Rough figures, taken from calculations and perturbed at random.

The approximate HSE prediction for the migration barrier (in all three dimensions) of sodium diffusing interstitially in zinc-blende BN (+1 charge state) is about 1.4 eV.
The approximate HSE migration barrier (within the (0 0 1) plane) for titanium diffusing interstitially in bulk 2H-MoS$_2$ (+2 charge state, unpaired electrons: 2) (remark: r2SCAN's barrier changed by -0.16 eV from the smaller supercell to the larger, so it may not be converged in the cell's size) is 1.08 eV.
The approximate HSE number for the migration barrier (along [1 0 1]) of gallium diffusing interstitially in monoclinic ZrO$_2$ (+1 charge state) is about 2.72 eV.
The approximate HSE migration barrier (in all three dimensions) for tungsten diffusing interstitially in Si (+1 charge state, unpaired electrons: 1) (remark: If the spin changes on the way, to 3 unpaired electrons, the barrier in r2SCAN could be as low as 2.05 eV; If the spin changes on the way, to 3 unpaired electrons, the barrier in HSE06 could be as low as 1.92 eV) is about 2.01 eV.
Here the migration barrier (in all three dimensions) for Ga migration by the interstitial mechanism in Y2O3 (Ia-3, bixbyite, charge +3) is given by approximate HSE as about 1.51 eV.
What does approximate r²SCAN give for the migration barrier (in all three dimensions) of cobalt diffusing interstitially in MgO (+1 charge state, unpaired electrons: 2)? 0.48 eV.
What does approximate r²SCAN give for the migration barrier (in all three dimensions) of chromium diffusing interstitially in bixbyite Sc$_2$O$_3$ (+3 charge state, unpaired electrons: 3) (remark: r2SCAN's barrier changed by -0.40 eV from the smaller supercell to the larger, so it may not be converged in the cell's size)? about 2.27 eV.
The table lists the approximate r²SCAN migration barrier (along [0 0 1]) for Pd migration by the interstitial mechanism in ZrSiO4 (I41/amd, zircon-type, charge 0) as 0.14 eV.
System: phosphorus diffusing interstitially in rutile GeO$_2$ (+3 charge state); functional: approximate HSE; migration barrier (in all three dimensions): 2.7 eV.
For diffusion of iridium-site manganese via iridium vacancies in Ir, approximate r²SCAN gives the migration barrier (in all three dimensions) as 2.71 eV.
We report the approximate r²SCAN migration barrier (within the (0 0 1) plane) for B migration by the interstitial mechanism in La2O3 (P-3m1, hexagonal, charge -1, unpaired electrons: 2) (remark: If the spin changes on the way, to 0 unpaired electrons, the barrier in r2SCAN could be as low as 1.32 eV; If the spin changes on the way, to 0 unpaired electrons, the barrier in HSE06 could be as low as 1.39 eV) as 2.03 eV.
Going by approximate HSE, the migration barrier (within the (0 0 1) plane) for diffusion of silicon-site bismuth via silicon vacancies in 4H-SiC (+1 charge state, unpaired electrons: 2) should be 7.15 eV.
